Surrogate-model predictions

With ML-predicted HSE06, we obtain for interstitial S in charge state 0 in Y2O3 (bixbyite) a long-range migration barrier of 1.31 eV.
Calculations on the +3 state of interstitial Mo atoms in θ-Al2O3 with surrogate r2SCAN yield a migration barrier of 1.67 eV.